Output of a DFT surrogate for possibly hypothetical materials (not calculations).

According to ML-r2SCAN+rVV10, PdN2O7 [Pc] has an E_form of -0.29 eV atom⁻¹.

According to ML-HSE06, amorphous Si20Sb8Te33Se39 (remark: a learned potential made the glass) has a predicted bandgap without tail states of 1.97 eV.

At the ML-r2SCAN level, the a-SiO2/a-HfO2 heterostructure with a ternary oxide interlayer of 75 cation% B and 25 cation% Sn (remark: a learned potential made the glass; this method failed a lab check; the HfO2 is largely crystalline) shows a change in threshold voltage of -0.125 V.

At the ML-r2SCAN level, a neutral Zn vacancy in Zn3Al4 [C2/m] (Zn-rich) shows a formation energy of 0.31 eV.

At the ML-r2SCAN level, V5Se4S4 [P-1] shows a K0 of 62 GPa.

According to ML-r2SCAN, Pt2RhBa3Y3 [P-62m] has a shear modulus of 13.7 GPa.

At the ML-r2SCAN+rVV10 level, a Nb2SrK2O7(001) slab [I4/mmm] shows a γ_surf of 0.39 J/m².

At the ML-r2SCAN+rVV10 level, AgTa2Li5Po4Te4 [P-1] shows a shear modulus of 9.8 GPa.

At the ML-r2SCAN+rVV10 level, the Os(10-10)–1L TiS3 interface shows a work per unit area to rigidly separate the interface of 4.13 J/m².

At the ML-r2SCAN level, RhCaSi3 [C2/m] shows a K0 of 109 GPa.

At the ML-r2SCAN level, Ir2La3Ge7 [Cmmm] shows an intraband plasma frequency of 3.62 eV.

At the ML-r2SCAN level, CrAl3Mg2S8 [R-3m] (at 300 K) shows a kL (no isotope scattering) of 12.7 W/mK.

According to ML-HSE06, a V_O center in Bi3Ga2Gd3C2O13 [P-1] (remark: further charges may be stable) has a charge-state transition level (0/−1) referenced to the VBM of 2.50 eV.

At the ML-r2SCAN+rVV10 level, melt-quenched amorphous Fe0.32Te0.68 (2.377 g/cc) (remark: a learned potential made the glass) shows a Young's modulus E of 34.2 GPa.

At the ML-r2SCAN+rVV10 level, In2MgI8 [C2/m] shows a hole eff. mass of 1.66 m0.

At the ML-r2SCAN level, melt-quenched amorphous Mg0.62Te0.25W0.13O1.51 (remark: a learned potential made the glass) shows a zero-frequency dielectric constant of 13.1.

According to ML-r2SCAN+rVV10, non-crystalline boron silicon aluminum calcium oxide (Si/(B+Si+Al+Ca) = 0.25, Al/(B+Si+Al+Ca) = 0.24, Ca/(B+Si+Al+Ca) = 0.21) (remark: a learned potential made the glass) has a Young's modulus E of 66 GPa.

According to ML-r2SCAN, a Fe4Ta4Ge7(100) slab [I4/mmm] has a ΔE_ads(NH3) at the r²SCAN level of -1.40 eV.

At the ML-r2SCAN level, PtHgNiSc2 [Pmm2] shows an intraband plasma frequency of 4.05 eV.

At the ML-r2SCAN+rVV10 level, a film of Pnma TiSi(001) on R-3m MgAl2Se4(0001) (remark: this method failed a lab check) shows a W_sep of 0.40 J/m².

According to ML-r2SCAN, Ga2B6TeSe3 [P4mm] has an intrinsic resistivity at 300 K of 25.3 uOhm cm.

According to ML-r2SCAN+rVV10, Pm-3m BaSnO3(110) on Pm-3n Nb3Au(100) (remark: this method failed a lab check) has a W_sep of 3.31 J/m².

According to ML-r2SCAN+rVV10, SnAu3 [Pm-3m] has a predicted band-gap energy of 0.00 eV.

According to ML-r2SCAN+rVV10, a MoRh2Si(001) slab [P4/mmm] has a workfunction of 4.84 eV.